Machine-learning estimates, not calculations

Calculations on substitutional Lu on the Ga sublattice next to Re substituting for Ga in wurtzite GaN (P63mc) with surrogate HSE06 yield a binding energy for all-neutral constituents of 0.25 eV.